Predictions of a model fitted to DFT for real and hypothetical materials:

Crystal	Space group	Functional	Remark	Result
Bi2Si2O7	C2/m	ML-r2SCAN	-	ion-clamped dielectric constant (r²SCAN) 4.0
RbLiSe	P4/nmm	ML-r2SCAN	-	electronic dielectric constant 3.8
Tl3La on amorphous HfO2 with 7 O/nm² between them	-	ML-r2SCAN	a learned potential made the glass; this method failed a lab check	effective metal work function 4.3 eV
amorphous 96In2O3·4Y2O3	-	ML-r²SCAN+rVV10	a learned potential made the glass	ρ 6.8 g cm⁻³